Machine-learning estimates for possibly hypothetical materials (not first-principles results)

ML-r²SCAN+rVV10 with HSE06 band edges run on monolayer TiS3 on Bi(01-12) (remark: this method failed a lab check) finished: electron Schottky barrier = 0.24 eV
ML-r²SCAN+rVV10 with HSE06 band edges run on 1L ZrSe2 contacted by Ti(0001) (remark: this method failed a lab check) finished: electron Schottky barrier = 0.43 eV
ML-r²SCAN+rVV10 with HSE06 band edges run on monolayer MoS2 on Bi(01-12) (remark: this method failed a lab check) finished: electron Schottky barrier = 0.35 eV
ML-r²SCAN+rVV10 with HSE06 band edges run on monolayer SnSe2 on Rh(111) (remark: this method failed a lab check) finished: electron Schottky barrier = 0.12 eV
ML-r²SCAN+rVV10 with HSE06 band edges run on monolayer PdS2 on Cr(110) (remark: this method failed a lab check) finished: electron Schottky barrier = 1.13 eV
ML-r²SCAN+rVV10 with HSE06 band edges run on 1L BiOBr contacted by IrO2(110) (remark: this method failed a lab check) finished: electron Schottky barrier = 0.07 eV
ML-r²SCAN+rVV10 with HSE06 band edges run on 1L WSe2 contacted by TiN(100) (remark: this method failed a lab check) finished: electron Schottky barrier = 0.20 eV
ML-r²SCAN+rVV10 with HSE06 band edges run on 1L ZrNCl contacted by ZrSiS (remark: this method failed a lab check) finished: electron Schottky barrier = 0.34 eV